A fitted model's guesses for real and hypothetical materials (not simulated directly).

1. amorphous Si67Al33 oxynitride with 8% N: ML-r²SCAN+rVV10 (remark: a learned potential made the glass) ΔE_f -2.8 eV/atom
2. KLiMgTe2 (space group P-43m): ML-r²SCAN+rVV10 (remark: without LO-TO splitting) maximum zone-center phonon frequency (no LO-TO splitting) 328 cm-1
3. amorphous Ta89B11 oxide: ML-r²SCAN+rVV10 (remark: a learned potential made the glass) ΔE_f -3.0 eV/atom
4. PbZrO3 (space group Pmma): ML-DFT (r2SCAN) electron effective mass 0.4 m_e
5. SrIn14MoO6(100) (space group I422): an ML model of the study of adsorption in HSE06+D4 (starting from r²SCAN's structures) O adsorption energy (HSE06+D4) 0.3 eV
6. a-SiO2/a-HfO2 interface with Zr–Sr oxide interlayer (cation ratio 75:25): ML-DFT (r2SCAN) (remark: a learned potential made the glass; this method failed a lab check; the HfO2 is largely crystalline) V_th shift -0.42 V
7. Hf3O4 (space group P-1), O migration by the vacancy mechanism, path: the easiest: ML-r²SCAN on a learned potential's paths migration barrier 2.2 eV
8. LaInPdAg (space group F-43m): ML-DFT (r2SCAN) ρ(300 K) 66 micro-ohm cm
9. Mg9CoNi2O12 (space group P-1): ML-DFT (r2SCAN) ε_∞ 3.6
10. amorphous In37Si33Ga25Sn5 oxide: ML-r²SCAN+rVV10 (remark: a learned potential made the glass) density 4.9 g/cc
11. W(110)/1L-SnO junction: ML-r²SCAN+rVV10 work per unit area to rigidly separate the interface 1.9 J/m^2
12. MnSc2Se2S2 (space group Imma), (110) surface: ML-DFT (r2SCAN) specific surface energy 0.6 J/m^2